Machine-learning estimates, not calculations

[ML-predicted r2SCAN+rVV10] Nb4AlC3 (0001)/zirconium nitride (100): separation work = 2.4 J/m2
[ML-predicted r2SCAN+rVV10] titanium trialuminide (001)/barium hexafluorostannate (10-10) (remark: this method failed a lab check: work of separation): separation work = 1.2 J/m2
[ML-predicted r2SCAN+rVV10] calcium (110)/bismuth telluride (0001) (remark: this method failed a lab check: work of separation): separation work = 2.3 J/m2
[ML-predicted r2SCAN+rVV10] AuZn (100)/bcc tungsten (111): separation work = 3.8 J/m2